InRbSb4 (C2, No. 5) | ML-r2SCAN+rVV10 | electron effective mass 0.29 mₑ
dysprosium orthogallate (DyGaO3) (Fddd, No. 70) | ML-r²SCAN | electron effective mass 0.39 mₑ
WTiSrO6 (P-31c, No. 163) | ML-r²SCAN | electron effective mass 4.3 mₑ
C14H11Br2N3Se2 (P-1, No. 2) | ML-r2SCAN+rVV10 | electron effective mass 4.7 mₑ
B24H21F2SeO3 (P1, No. 1) | ML-r2SCAN+rVV10 | electron effective mass 8.2 mₑ
Bi4Mg4CaTe8Se3 (P21, No. 4) | ML-r2SCAN+rVV10 | electron effective mass 0.30 mₑ
Bi3Ga2SbTe11 (P212121, No. 19) | ML-r2SCAN, over all directions | electron effective mass 0.59 mₑ
Li5AgGe2S7 (C2/c) | ML-r²SCAN | electron effective mass 0.82 mₑ
hexagonal perovskite rubidium nickel chloride | ML-r2SCAN+U+rVV10 | electron effective mass 11.0 mₑ
MgBa2H6 (P-3m1, No. 164) | ML-r2SCAN+rVV10, without spin-orbit coupling, over all directions | electron effective mass 0.51 mₑ
Zn4HgSe5 (I-4, No. 82) | ML-r2SCAN+rVV10 | electron effective mass 0.107 mₑ
Sr16Sb3As3P2Br8 (R-3m, No. 166) | ML-r2SCAN+rVV10 | electron effective mass 0.46 mₑ
CaAgCsCl4 (P21/m, No. 11) | ML-r2SCAN+rVV10 | electron effective mass 0.50 mₑ
MgTl3Li3Br8 (R-3m, No. 166) | ML-r2SCAN+rVV10 | electron effective mass 0.54 mₑ
Tm3MnGaS7 (P63) | ML-r²SCAN | electron effective mass 2.55 mₑ
Ga5Al14Sc5O34 (Cc, No. 9) | ML-r²SCAN | electron effective mass 4.4 mₑ
Pd2CdNa2O6 (C2/m, No. 12) | ML-r²SCAN | electron effective mass 1.76 mₑ
K4Mg3Hg3Te2Se6 (P1) | ML-r2SCAN+rVV10 | electron effective mass 0.265 mₑ
Cd3Mg5O8 (Cmmm, No. 65) | ML-r²SCAN | electron effective mass 0.29 mₑ
Si11H12O6 (P-1, No. 2) | ML-r2SCAN+rVV10 | electron effective mass 2.12 mₑ
rubidium hexachlorouranate(IV) (Rb2UCl6) (C2/m, No. 12) | ML-r2SCAN+U | electron effective mass 15.0 mₑ
TlPbCuGeO4 (P21/c) | ML-r2SCAN+U | electron effective mass 0.76 mₑ
N9O25As (I-4, No. 82) | ML-r²SCAN | electron effective mass 20.1 mₑ
Cu6Hf3Y4Sr6S21 (P1, No. 1) | ML-r²SCAN | electron effective mass 0.81 mₑ